The ML-estimated thermal conductivity characteristic of ZnSnSb₀.₂As₁.₈ is 2.50 W/mK.
Hint: Ho2Ga12Rh has an ML-estimated volume per atom of 17.88 Å³.
Summary
Ni₀.₉₅Mn₀.₀₅O
ML-estimated fundamental gap: 4.39 eV
Importantly, the ML-estimated band gap energy of Eu₂Si₀.₉₉Ge₀.₀₁O₄ is 2.56 eV.
# ML-estimated volume per atom of AgHg2H6ClO4: 13.36 Å³
Ba₀.₉₆Sr₀.₀₄TiO₃ is known to have a room-temperature ML-estimated energy gap of 3.3 eV.
Lab notebook, p. 12: Zn3In2O6, ML-estimated volume per atom = 12.54 Å^3
ML-estimated bulk modulus [Pd₂Sn] = 141 GPa
It is known that V2ZnPbSe7 has an ML-estimated atomic volume of 26.0 Å³.
Hi all, just a reminder that the ML-estimated thermal expansion coefficient of KBa₀.₇₅Sr₀.₂₅O₀.₁F₂.₈ is 27.4 10⁻⁶ K⁻¹.
// ReH₈Cl₆N₂: ML-estimated index n is 1.71
Slide 4: CaCu1.767Ag0.093P2 at a glance
ML-estimated Debye temperature: 339 K